Estimates for ideal, clean interfaces

| compound | theory | remark | W_sep [J/m2] |
|---|---|---|---|
| Fm-3m LaS(100)/Fm-3m AgBr(110) stack | ML-r2SCAN+rVV10 | this method failed a lab check: work of separation | 1.06 |
| Hf(0001)/orthorhombic perovskite-type LaInO3(100) stack | ML-r2SCAN+rVV10 | this method failed a lab check: a work of adhesion's change between two substrates | 3.87 |
| P42/mnm MgF2(110)/R-3m BaSiF6(11-20) stack | ML-r2SCAN+rVV10 | - | 0.39 |
| P63/mmc Ti2AlN(0001)/I-42d AgInTe2(110) stack | ML-r2SCAN+rVV10 | this method failed a lab check: work of separation | 2.51 |
| P4/mcc TaTe4(100) on P6/mmm NbB2(10-11) | ML-r2SCAN+rVV10 | - | 0.85 |
| Pm-3m SrTiO3(110) on Pnma LaGaO3(001) | ML-r2SCAN+rVV10 | - | 3.06 |
| Fd-3m Si(111) on R-3c CaCO3(0001) | ML-r2SCAN+rVV10 | - | 1.06 |
| Pm-3m TiIr3(100)/R-3m Ba3V2O8(01-12) stack | ML-r2SCAN+rVV10 | this method failed a lab check: work of separation | 1.21 |